ML-r2SCAN+rVV10 with HSE06 band edges predicts that the molybdenum disilicide (001) (I4/mmm)/cobalt(II) fluoride (100) (P42/mnm) interface (remark: this method failed a lab check) has a Schottky barrier to the conduction band of 2.5 eV.

ML-r2SCAN+rVV10 with HSE06 band edges gives the PrCd (100) (Pm-3m)/molybdenum trioxide (100) (Pnma) interface (remark: this method failed a lab check; 4f levels left out) a Schottky barrier to the conduction band of 0.1 eV.

ML-r2SCAN+rVV10 with HSE06 band edges predicts that Pm-3m NdZn(110) on Cmc21 ZrGeTe4(010) (remark: this method failed a lab check; 4f levels left out) has a Schottky barrier to the conduction band of 0.2 eV.

ML-r2SCAN+rVV10 with HSE06 band edges gives Fd-3m PrMg2(100) on Fm-3m HfO2(111) (remark: this method failed a lab check; 4f levels left out) a Schottky barrier to the conduction band of 0.9 eV.

ML-r2SCAN+rVV10 with HSE06 band edges predicts that the nickel antimonide (10-11) (P63/mmc)/Cu2HgSiTe4 (001) (I-42m) interface (remark: this method failed a lab check) has a Schottky barrier to the conduction band of 0.2 eV.

ML-r2SCAN+rVV10 with HSE06 band edges gives Fm-3m Ag(111) on Cc Cu2SnS3(010) (remark: this method failed a lab check) a Schottky barrier to the conduction band of 0.0 eV.

ML-r2SCAN+rVV10 with HSE06 band edges predicts that Pnma NiSi(001) on P63/mmc SrAgP(10-10) (remark: this method failed a lab check) has a Schottky barrier to the conduction band of 0.9 eV.

ML-r2SCAN+rVV10 with HSE06 band edges predicts that the Ti2GaC (10-10) (P63/mmc)/xenon (111) (Fm-3m) interface (remark: this method failed a lab check) has a Schottky barrier to the conduction band of 2.5 eV.

ML-r2SCAN+rVV10 with HSE06 band edges gives the cobalt monosilicide (100) (P213)/potassium chloride (100) (Fm-3m) interface (remark: this method failed a lab check) a Schottky barrier to the conduction band of 2.4 eV.

ML-r2SCAN+rVV10 with HSE06 band edges gives the niobium nitride (10-10) (P-6m2)/neodymium oxybromide (001) (P4/nmm) interface (remark: this method failed a lab check; 4f levels left out) a Schottky barrier to the conduction band of 3.4 eV.

ML-r2SCAN+rVV10 with HSE06 band edges gives I41md TaP(001) on Pnma GeSe(100) (remark: this method failed a lab check) a Schottky barrier to the conduction band of 0.3 eV.

ML-r2SCAN+rVV10 with HSE06 band edges predicts that the SrPd2 (100) (Fd-3m)/calcium peroxide (001) (I4/mmm) interface (remark: this method failed a lab check) has a Schottky barrier to the conduction band of 1.9 eV.

ML-r2SCAN+rVV10 with HSE06 band edges predicts that the Y2BiO2 (101) (I4/mmm)/dysprosium oxide (110) (Ia-3) interface (remark: this method failed a lab check; 4f levels left out) has a Schottky barrier to the conduction band of 1.8 eV.

ML-r2SCAN+rVV10 with HSE06 band edges predicts that I4/mcm Fe2B(101) on Pn-3m SiC2N4(111) (remark: this method failed a lab check) has a Schottky barrier to the conduction band of 2.8 eV.

ML-r2SCAN+rVV10 with HSE06 band edges predicts that the iron palladium (100) (P4/mmm)/potassium hexachloroplatinate (110) (Fm-3m) interface (remark: this method failed a lab check) has a Schottky barrier to the conduction band of 0.4 eV.

ML-r2SCAN+rVV10 with HSE06 band edges predicts that P-6m2 TaN(11-20) on Fm-3m NdN(100) (remark: this method failed a lab check; 4f levels left out) has a Schottky barrier to the conduction band of -0.5 eV.

ML-r2SCAN+rVV10 with HSE06 band edges gives the molybdenum ditelluride (001) (P21/m)/germanium selenide (100) (Pnma) interface (remark: this method failed a lab check) a Schottky barrier to the conduction band of 1.1 eV.

ML-r2SCAN+rVV10 with HSE06 band edges predicts that the titanium nitride (100) (Fm-3m)/InGaSb2 (100) (P-4m2) [zincblende (110)] interface (remark: this method failed a lab check) has a Schottky barrier to the conduction band of 0.1 eV.

ML-r2SCAN+rVV10 with HSE06 band edges predicts that the tantalum digermanide (10-11) (P6222)/calcium chromate (110) (I41/amd) interface (remark: this method failed a lab check) has a Schottky barrier to the conduction band of 0.3 eV.

ML-r2SCAN+rVV10 with HSE06 band edges predicts that P63/mmc Ru(10-10) on P213 ZrOS(110) (remark: this method failed a lab check) has a Schottky barrier to the conduction band of 1.1 eV.

ML-r2SCAN+rVV10 with HSE06 band edges gives the iridium oxide (110) (P42/mnm)/calcium oxide (100) (Fm-3m) interface (remark: this method failed a lab check) a Schottky barrier to the conduction band of 4.0 eV.

ML-r2SCAN+rVV10 with HSE06 band edges gives the TiAlN2 (001) (P4/mmm) [rock salt (100)]/gadolinium scandate (100) (Pnma) interface (remark: this method failed a lab check; 4f levels left out) a Schottky barrier to the conduction band of 1.6 eV.

ML-r2SCAN+rVV10 with HSE06 band edges predicts that the palladium (110) (Fm-3m)/barium hexafluorosilicate (10-10) (R-3m) interface (remark: this method failed a lab check) has a Schottky barrier to the conduction band of 4.3 eV.

ML-r2SCAN+rVV10 with HSE06 band edges gives the pentatantalum trisilicide (110) (I4/mcm)/YCuS2 (100) (Pnma) interface (remark: this method failed a lab check) a Schottky barrier to the conduction band of 0.8 eV.